{"formula": "potassium dysprosium copper oxide (KDy₂CuO₄)", "sg": "P3̄m1", "xc": "ML-r²SCAN+U", "remark": "without LO-TO splitting", "highest optical phonon frequency at Γ [cm-1]": 689}
{"formula": "Er4CdS7", "sg": "Cm", "xc": "ML-r²SCAN+rVV10", "hole mass [m0]": 0.83}
{"formula": "CaSiO₃(100) slab", "sg": "Pnma", "xc": "ML-RPBE", "RPBE ΔE_ads(*H) [eV]": 1.19}
{"formula": "Pm3̄m NiAl(110) deposited on P6₃mc ZnO(101̄0)", "xc": "ML-r²SCAN+rVV10", "remark": "this method failed a lab check", "interfacial work of separation [J/m^2]": 1.76}
{"formula": "GeSe₂O₆", "sg": "Pa3̄", "case": "O-site F (F_O)", "xc": "ML-HSE06", "remark": "further charges may be stable", "(0/1-) acceptor level above the valence band [eV]": 4.22}
{"formula": "Im3̄m Li(110) deposited on Ibam Ti₆Ge₅(010)", "xc": "ML-r²SCAN+rVV10", "remark": "this method failed a lab check", "interfacial work of separation [J/m^2]": 1.82}
{"formula": "ruthenium boride (RuB₃)", "sg": "Pmma", "xc": "ML-PBEsol", "G-modulus [GPa]": 187}
{"formula": "K2Mo2O7", "sg": "P21/c", "xc": "ML-r2SCAN", "static dielectric constant ε_0": 10.4}
{"formula": "bilayer NbMnTe3", "xc": "ML-r²SCAN+rVV10", "remark": "this method failed a lab check", "work of adhesion [J/m^2]": 0.341}
{"formula": "amorphous SiO₂/HfO₂ gate stack with 50% Nb–50% Ta oxide dipole layer", "xc": "ML-r2SCAN", "remark": "a learned potential made the glass; this method failed a lab check; the HfO2 is largely crystalline", "threshold-voltage change (ΔV_TH) [V]": -0.224}
{"formula": "interface of GaAs with In₀.₁₈₇₅Al₀.₆₂₅Ga₀.₁₈₇₅P, pseudomorphic on GaAs(001)", "xc": "ML-HSE06 + spin-orbit coupling", "remark": "this method failed a lab check", "CBO (In₀.₁₈₇₅Al₀.₆₂₅Ga₀.₁₈₇₅P − GaAs) [eV]": -0.06}
{"formula": "Mg-Nb-Al-Co compound Mg₃Nb₃AlCo", "sg": "Pm3̄m", "case": "(111) surface", "xc": "ML-RPBE", "RPBE ΔE_ads(*H) [eV]": -0.75}